- Ca₄PC₃As₂ (R3̄m): ML-DFT (r2SCAN) K0 61 GPa
- Sm₅Mg₂Ga₅O₁₆ (Cmm2): ML-DFT (r2SCAN) K0 154 GPa
- In₄GaNb(211) slab (P4/mcc): ML-DFT (r2SCAN) work function Φ 4.08 eV
- ZrCo (Cmcm), neutral Zr vacancy defect (VZr), μ_Zr at the Zr-rich limit: ML-DFT (r2SCAN) defect formation energy 3.62 eV
- Hf₂CN(101̄7) slab (R3̄m): ML-DFT (r2SCAN) work function Φ 3.17 eV
- Mg5Sc12Ga4Co4 (Cm): ML-DFT (r2SCAN) predicted band gap 0.00 eV
- Bi₂MoO₆(100) (Pca2₁)/Ca₂GeO₄(010) (Pnma) junction: ML-r²SCAN+rVV10 (remark: this method failed a lab check) work of separation W_sep 1.32 J m-2
- KSbCl₆ (P3̄1m): ML-r²SCAN+rVV10 hole mass 6.2 mₑ
- Ca₂CrSbO₆(001) slab (P2₁/m), from the bulk band edges: ML-r²SCAN+U ionization potential 4.99 eV
- TiSe₂(0001) (P3̄m1)/SiO₂(100) (P4₁2₁2) junction: ML-r²SCAN+rVV10 (remark: this method failed a lab check) work of separation W_sep 0.72 J m-2
- Y₀.₉La₀.₁O₁.₅/Si: ML-r²SCAN with hybrid band edges, after melting in r²SCAN (remark: this method failed a lab check) conduction band offset (CBO, the insulator relative to the semiconductor) 1.63 eV
- Dy₂Mn₄NbGa₂W (Pmm2): ML-hybrid DFT (HSE06) (remark: 4f levels left out) predicted band gap 0.00 eV
- LiSb₃S₈ (P2₁/c): ML-DFT (r2SCAN) average electron effective mass 0.65 mₑ
- Nb₃B₄(001) (Immm) on top of Na₂S(110) (Fm3̄m): ML-r²SCAN+rVV10 with HSE06 band edges (remark: this method failed a lab check) n-SBH 0.29 eV
- Pd(110)/single-layer α-In₂Se₃ (octahedral In down) junction: ML-r²SCAN+rVV10 with HSE06 band edges (remark: this method failed a lab check) n-SBH -0.22 eV
- NaLi₂Mn₄O₃In(100) slab (P4mm): ML-DFT (r2SCAN) surface energy γ 0.78 J m-2
- RuGa2 (Fddd), Sn on Ga's site: ML-r²SCAN with HSE06 band edges (remark: further charges may be stable) charge-state transition level (+/0) referenced to the VBM 0.57 eV
- La₆Zn₄In₂Au₅(021̄) slab (P1): ML-DFT (r2SCAN) work function Φ 3.30 eV
- interface of InP with Cd₀.₄₃₇₅Mg₀.₅₆₂₅S₀.₆₂₅Se₀.₃₇₅ on InP(110): ML-HSE06 with spin–orbit coupling (remark: this method failed a lab check) VBO (first layer − the second layer) 1.16 eV
- FeGa₆(111) slab (Cmcm): ML-DFT (r2SCAN) surface energy γ 0.81 J m-2
- SrBrCl (Cm): ML-r²SCAN+rVV10 (remark: without LO-TO splitting) maximum zone-center phonon frequency (no LO-TO splitting) 193 1/cm
- interface of KₓAg₁₋ₓNbO₃ (x = 0.5) with SrHfO₃ on SrZr₀.₅Sn₀.₅O₃(001): an ML model of a dielectric-dependent hybrid with spin–orbit coupling (remark: this method failed a lab check) CBO (second layer − the first layer) 2.92 eV
- a-Hf₀.₃₉Ta₀.₃₈Si₀.₂₃O₂.₁₉: ML-r²SCAN+rVV10 (remark: a learned potential made the glass) formation energy E_f -3.25 eV per atom
- RuAl(110)/OsO₂(110) (rutile structure): ML-r²SCAN+rVV10 (remark: this method failed a lab check) work of separation W_sep 2.78 J m-2